compound & space group & system & functional & remark & result \\
\hline
Fe$_{3}$W$_{2}$Br$_{3}$N$_{3}$ & #158 & - & ML-DFT (PBEsol) & - & bulk modulus 59 GPa \\
Ge$_{6}$O$_{16}$B$_{10}$ & #2 & - & ML-hybrid DFT (HSE06) & - & estimated electronic band gap 1.9 eV \\
amorphous Si83Al12P5 oxide & - & - & ML-r2SCAN+rVV10 & a learned potential made the glass & formation energy relative to the pure elements -2.9 eV atom⁻¹ \\
TlK(ClO$_{4}$)$_{2}$ & #166 & - & ML-DFT (r2SCAN) & - & hole effective mass m$_{p}$* 5 m_0 \\
MoCr4Al & F-43m & - & ML-DFT (r2SCAN) & - & ω$_{p}$ 4.3 eV \\
Sr$_{4}$Mn$_{3}$Re$_{3}$O$_{16}$ & #166 & - & ML-r2SCAN+rVV10, averaged at 300 K & - & mean hole effective mass m$_{h}$* 2.5 m_0 \\
AlSi$_{3}$ gate on ZrO$_{2}$ & - & - & ML-DFT (r2SCAN) & a learned potential made the glass; this method failed a lab check & WF_eff 3.7 eV \\
InP & P63mc & Sr on In's site & an ML model of the study of a defect (r2SCAN, against HSE06's band edges) & further charges may be stable & defect formation energy E$_{f}$ (E$_{F}$ at midgap, most favorable chemical potentials) 2.1 eV \\